These calculated values have been blurred a little, so none is exact

indium monophosphide (InP) (F4̄3m), cobalt interstitial migration, zinc-blende, charge state +1, unpaired electrons: 2 | approximate r²SCAN (remark: The search reached its limit of time before it had tried every likely hop, so a lower path is likelier than usual) | migration barrier in all three dimensions 0.32 eV
monoclinic zirconium(IV) oxide (P2₁/c), Ti_Zr–V_Zr pair | approximate HSE (remark: the host may rearrange around Ti_Zr–v_Zr(0); Ti_Zr–v_Zr can rearrange into a lower defect; the host may rearrange around Ti_Zr(+2); the host may rearrange around v_Zr(0); v_Zr can rearrange into a lower defect) | pair binding energy for Fermi level at the host's own trapped hole's level (isolated defects minus complex) 0.11 eV
monoclinic hafnium(IV) oxide (P2₁/c), C_O–F_O pair | approximate HSE (remark: C_O–F_O(+7) has rearranged away from the named sites; C_O–F_O(+7) may not be converged; C_O–F_O(+5) may not be converged) | (+7/+5) thermodynamic transition level below the conduction band edge 3.81 eV
indium gallium zinc oxide (InGaZnO₄) (P2/m), Oᵢ–Oᵢ pair, ordered alloy | approximate HSE | (+2/0) thermodynamic transition level above the valence band edge 0.92 eV
ZB gallium monoarsenide, Be_Ga–In_Ga pair | approximate HSE | pair binding energy for Be_Ga⁻¹ + In_Ga⁰ → (Be_Ga–In_Ga)⁻¹ (isolated defects minus complex) 0.31 eV
α-aluminum(III) oxide, N_O–N_O pair | approximate HSE | pair binding energy for N_O⁻¹ + N_O⁰ → (N_O–N_O)⁻¹ (isolated defects minus complex) 0.33 eV
zinc-blende SiGe (F-43m), Sn on Ge's site next to interstitial O, an ordered alloy | approximate HSE (remark: Sn_Ge–O_i(0) can rearrange into a lower defect; Sn_Ge(0) can rearrange into a lower defect) | pair binding energy for Sn_Ge⁰ + Oᵢ⁰ → (Sn_Ge–Oᵢ)⁰ (isolated defects minus complex) 0.03 eV
B1 magnesium monoxide, point defect V_Mg | approximate HSE | (+1/0) thermodynamic transition level below the conduction band edge 6.41 eV
alpha-quartz SiO2 (P3221), Hf on Si's site next to interstitial Na | approximate HSE (remark: the host may rearrange around Hf_Si–Na_i(-1)) | (+1/−1) thermodynamic transition level above the valence band edge 6.22 eV
hexagonal lanthanum sesquioxide, Al_La–Oᵢ pair | approximate HSE | pair binding energy for Al_La⁺¹ + Oᵢ⁰ → (Al_La–Oᵢ)⁺¹ (isolated defects minus complex) 0.27 eV
β-Ga2O3 (C2/m), C on O's site next to Zr on Ga's site | approximate HSE (remark: C_O–Zr_Ga(+5) has rearranged away from the named sites; C_O–Zr_Ga(+5) may not be converged) | pair binding energy for C_O⁺⁴ + Zr_Ga⁺¹ → (C_O–Zr_Ga)⁺⁵ (isolated defects minus complex) -1.81 eV
wurtzite GaN (P63mc), Al on Ga's site next to interstitial Li | approximate HSE | pair binding energy for neutral pair from neutral constituents (isolated defects minus complex) -0.31 eV
diamond cubic elemental silicon, P_Si–Hᵢ pair | approximate HSE | (+2/0) thermodynamic transition level below the conduction band edge 1 eV
4H-carborundum, Ga_Si–Oᵢ pair | approximate HSE | (−1/−3) thermodynamic transition level above the valence band edge 2.43 eV
hafnium(IV) silicate (HfSiO₄) (I4₁/amd), platinum interstitial migration, zircon-type, charge state 0 | approximate HSE | Em along [0 0 1] 0.85 eV
calcium difluoride (CaF₂) (Fm3̄m), copper interstitial migration, fluorite-type, charge state +1 | approximate HSE | migration barrier in all three dimensions 1.57 eV
beta-trisilicon tetranitride, Hf_Si–Mg_Si pair | approximate HSE | pair binding energy for neutral pair from neutral constituents (isolated defects minus complex) 0.12 eV
h-boron nitride, Al_B–Mg_B pair | approximate HSE (remark: Al_B–Mg_B(+1) has rearranged away from the named sites) | pair binding energy for Al_B⁰ + Mg_B⁺¹ → (Al_B–Mg_B)⁺¹ (isolated defects minus complex) 0.45 eV
cobalt metal (Co) (P6₃/mmc), diffusion of cobalt-site niobium via cobalt vacancies, hcp | approximate r²SCAN | migration barrier in all three dimensions 0.86 eV
tungsten(IV) sulfide (WS₂) (P6₃/mmc), indium interstitial migration, bulk 2H, charge state +1 | approximate r²SCAN (remark: r2SCAN's barrier changed by -0.28 eV from the smaller supercell to the larger, so it may not be converged in the cell's size) | barrier to migration along the (0 0 1) plane 1.55 eV
cubic diamond (carbon), S_C–Si_C pair | approximate HSE | pair binding energy for S_C⁺¹ + Si_C⁰ → (S_C–Si_C)⁺¹ (isolated defects minus complex) -0.31 eV
2H-moly disulfide, N_S–W_Mo pair | approximate HSE | pair binding energy for N_S⁻¹ + W_Mo⁰ → (N_S–W_Mo)⁻¹ (isolated defects minus complex) -0.27 eV
yttrium oxide fluoride (YOF) (R3̄m), hafnium interstitial migration, rhombohedral, charge state +2, unpaired electrons: 2 | approximate HSE (remark: If the spin changes on the way, to 0 unpaired electrons, the barrier in r2SCAN could be as low as 3.91 eV) | barrier to migration along the (0 0 1) plane 4.04 eV
w-aluminium nitride, Ge_Al–Zn_Al pair | approximate HSE | (0/−2) thermodynamic transition level above the valence band edge 4.52 eV